Machine-learning estimates, not calculations

film of monoclinic MoO2(100) on hexagonal Be(0001) / ML-predicted r2SCAN+rVV10 / work of separation: 2.08 J/m²
film of FeB-type ZrGe(001) on orthorhombic PtGe(001) / ML-predicted r2SCAN+rVV10 / work of separation: 2.07 J/m²
film of tetragonal Sn(110) on rhombohedral Ti5Al2C3(0001) / ML-predicted r2SCAN+rVV10 / work of separation: 3.28 J/m²
film of fluorite-type NiSi2(111) on trigonal Ti6O(0001) / ML-predicted r2SCAN+rVV10 / work of separation: 3.92 J/m²
film of tetragonal TiGa3(101) on orthorhombic AgCu2PS4(010) / ML-predicted r2SCAN+rVV10 (remark: this method failed a lab check: work of separation) / work of separation: 1.42 J/m²
film of cubic LaPt2(111) on hexagonal TaSi2(0001) / ML-predicted r2SCAN+rVV10 / work of separation: 3.27 J/m²
P63/mmc Cr2AlC(0001) on Pna21 BeSiN2(100) / ML-predicted r2SCAN+rVV10 (remark: this method failed a lab check: work of separation) / work of separation: 3.91 J/m²
CoAl(110) on ZrO2(110) (polar orthorhombic hafnia structure) / ML-predicted r2SCAN+rVV10 (remark: this method failed a lab check: a work of adhesion's change between two substrates) / work of separation: 1.8 J/m²
film of fluorite-type NiSi2(111) on orthorhombic SnS(100) / ML-predicted r2SCAN+rVV10 (remark: this method failed a lab check: work of separation) / work of separation: 0.66 J/m²
Zn(0001) on Y-ended YB2(0001) (aluminium diboride structure) / ML-predicted r2SCAN+rVV10 (remark: this method has passed no lab check, and failed one on pairs that react) / work of separation: 1.98 J/m²
film of L10 MnPt(001) on cubic La(100) / ML-predicted r2SCAN+rVV10 / work of separation: 3.14 J/m²
P4/mmm MnAl(001) on I4/mcm Ta2B(001) / ML-predicted r2SCAN+rVV10 / work of separation: 4.76 J/m²
film of cubic TbHg(100) on orthorhombic BaZnF4(110) / ML-predicted r2SCAN+rVV10 (remark: this method failed a lab check: work of separation) / work of separation: 1.9 J/m²
Im-3m W(110) on Fd-3m ZnAl2S4(100) / ML-predicted r2SCAN+rVV10 (remark: this method failed a lab check: work of separation) / work of separation: 2.34 J/m²
I4/mmm HfH2(112) on Pnma Ca2SiO4(110) / ML-predicted r2SCAN+rVV10 (remark: this method failed a lab check: work of separation) / work of separation: 0.91 J/m²
film of γ′-Cu3Al(100) on cubic CoGa(110) / ML-predicted r2SCAN+rVV10 / work of separation: 3.36 J/m²